Surrogate-model predictions

- α-gallium nitride, fluorine dopant on a nitrogen site next to a potassium dopant on a gallium site: ML-HSE06 (remark: shallow levels aren't counted) E(0/1+) - E_VBM 0.51 eV
- C in Fd-3m, Sn on C's site next to interstitial Cu: ML-predicted HSE06 (remark: shallow levels aren't counted) E(1-/0) - E_VBM 4.07 eV